rhombohedral NaK<sub>2</sub>In<sub>3</sub>F<sub>12</sub> (space group R-3m) | ML-DFT-r2SCAN | electron density of states mass 0.62 m_e
monoclinic GeOF<sub>3</sub> (space group C2/c) | ML-r²SCAN+U+rVV10 | electron density of states mass 5.3 m_e
orthorhombic CdMn<sub>3</sub>O<sub>8</sub> (space group Pnnm) | ML-r²SCAN+U | electron density of states mass 4.8 m_e
orthorhombic CsSr(GaH<sub>4</sub>)<sub>3</sub> (space group P2<sub>1</sub>2<sub>1</sub>2) | ML-DFT-r2SCAN | electron density of states mass 1.55 m_e
monoclinic Rb<sub>2</sub>NaTaSb<sub>2</sub>C<sub>3</sub>O<sub>15</sub> (space group C2/c) | ML-DFT-r2SCAN | electron density of states mass 1.51 m_e
Cu3CoF9 (space group Cc) | ML-DFT-r2SCAN | electron density of states mass 15.5 m_e
tetragonal ordered MgSn<sub>0.5</sub>Si<sub>0.5</sub>As<sub>2</sub> (space group I-4) | ML-DFT-r2SCAN | electron density of states mass 0.215 m_e
triclinic Ga<sub>12</sub>FeCo<sub>2</sub>I<sub>2</sub>Br<sub>20</sub> (space group P-1) | ML-r²SCAN+rVV10 | electron density of states mass 9.3 m_e
Na2W3Te3O16 (space group C2) | ML-DFT-r2SCAN | electron density of states mass 5.9 m_e
monoclinic K<sub>2</sub>AgAuS<sub>2</sub> (space group C2/m) | ML-r²SCAN+rVV10 | electron density of states mass 0.84 m_e
C16H12F3SbO2 (space group P-1) | ML-r²SCAN+rVV10 | electron density of states mass 6.6 m_e
Ba2HfSe3Te (space group Pc) | ML-r²SCAN+rVV10 | electron density of states mass 0.59 m_e
orthorhombic Au<sub>2</sub>SnS<sub>3</sub> (space group Cmc2<sub>1</sub>) | ML-r²SCAN+rVV10 | electron density of states mass 0.52 m_e
triclinic Na<sub>2</sub>AgHgF<sub>8</sub> (space group P-1) | ML-DFT-r2SCAN | electron density of states mass 15.1 m_e
triclinic K<sub>3</sub>Ca<sub>2</sub>PaS<sub>6</sub> (space group P-1) | ML-r²SCAN+rVV10 | electron density of states mass 24.2 m_e
monoclinic CdTlAt (space group P2<sub>1</sub>/m) | ML-r²SCAN+rVV10 | electron density of states mass 0.41 m_e
SrLu2CoO5 (space group Pnma) | ML-r²SCAN+U | electron density of states mass 10.2 m_e
orthorhombic CsPaMoO<sub>6</sub> (space group Imma) | ML-DFT-r2SCAN | electron density of states mass 2.41 m_e
monoclinic Ca<sub>4</sub>SiCl<sub>4</sub> (space group C2/m) | ML-r²SCAN+rVV10 | electron density of states mass 0.98 m_e
monoclinic RbNaSiSeS<sub>2</sub> (space group C2/m) | ML-r²SCAN+rVV10 | electron density of states mass 1.05 m_e
monoclinic Li<sub>3</sub>InBr<sub>6</sub> (space group C2) | ML-r²SCAN+rVV10 | electron density of states mass 0.87 m_e
monoclinic NiCl<sub>2</sub>·2H<sub>2</sub>O (space group C2/m) | ML-r²SCAN+U | electron density of states mass 11.5 m_e
RaTm2CuO5 (space group Pnma) | ML-r²SCAN+U | electron density of states mass 13.2 m_e
monoclinic Rb<sub>2</sub>KLaCl<sub>6</sub> (space group P2/c) | ML-r²SCAN+rVV10 | electron density of states mass 35 m_e